Estimates, from a fitted model

For each compound: ML-estimated band gap E_g [eV]; ML-estimated thermal conductivity λ [W/(m K)]; ML-estimated formation enthalpy [eV per atom]; ML-estimated Debye temperature Θ_D [K]; ML-estimated temperature of fusion [K]
Co2O3 | 1.51, 17, -1.27, 619, 1800
Na₂PbTeO₆ | 2.68, 2.9, -1.45, 382, 1300
FeGeSe | 0.54, 6.1, -0.31, 295, 1100
Al₀.₉In₀.₁N | 4.96, 19, -1.47, 820, 2400
InAuSe₂ | 0.87, 1.7, -0.35, 154, 1100
Cs2AgBi0.29Sb0.71Br6 | 2.14, 0.35, -1.23, 139, 810
As₅Ge₃S | 1.34, 2.9, -0.16, 237, 870
Ag₀.₁₅Na₀.₈₅AsSe₂ | 1.78, 0.70, -0.52, 186, 710
Cd₀.₆₆Hg₀.₃₄Te | 0.66, 1.1, -0.38, 149, 1100
In0.7Fe0.3N | 0.85, 18, -0.12, 397, 1600
Rb₀.₀₆Na₀.₉₄La₂NbO₆ | 4.01, 1.8, -3.27, 387, 2100
SrMg0.04Mn1.96P2O8 | 4.94, 1.8, -2.74, 456, 1500
InGa₄Sb₅ | 0.54, 8, -0.19, 251, 890
Rb₂NaTeIBr₆ | 1.98, 0.32, -1.21, 127, 730
MgCd₃S₄ | 2.98, 5.2, -0.99, 236, 1600
HgGeS₂ | 2.07, 1.6, -0.34, 165, 760
Ba2YCu2TaO8 | 1.85, 2.6, -2.72, 404, 1800
CsPrTe₂ | 2.29, 1.2, -1.63, 160, 1500
SiGeTe | 0.72, 6.1, -0.09, 227, 920
Tb₄Te₃S₄ | 1.36, 2.0, -1.93, 216, 1700
Zn0.1125Cd0.6375In2.1Ag0.2Te4 | 0.93, 0.9, -0.42, 164, 1000
ZnHg₃(OCl₂)₂ | 2.79, 0.60, -0.94, 140, 700
CoSe0.99S0.01 (space group P4/nmm) | 0.55, 6.9, -0.31, 233, 1200
K₂IrO₃ | 0.36, 2.6, -1.37, 271, 1200